Surrogate-model predictions

surrogate r2SCAN+rVV10 predicts that P6/mmm MgB2(10-11) on P6/mmm YCu5(11-21) has a work of separation W_sep of 2.77 J/m².

surrogate r2SCAN+rVV10 gives Fm-3m Co2FeAl(100) on Fd-3m C(100) (remark: this method failed a lab check: work of separation) a work of separation W_sep of 5.8 J/m².